Approximate values from a learned model

Formula & Symmetry & Theory & Result \\
\hline
In$_2$Ni$_4$Te$_3$Se & P2$_1$/m & ML-r²SCAN & D(E$_F$) 0.57 per eV per atom \\
Y2Ni3RhGe4 & P-4m2 & ML-r²SCAN & daylight transmittance of a 10 nm film 32 % \\
KZrSiPdAuSe$_6$ & P$\bar{1}$ & ML-HSE06 & estimated band gap in the presence of spin-orbit coupling 1.3 eV \\
Sr$_2$CdCaO$_2$Te$_2$ & I4mm & ML-r2SCAN shifted to the HSE06 gap & estimated E$_{onset}$ − E$_g$ 0.16 eV \\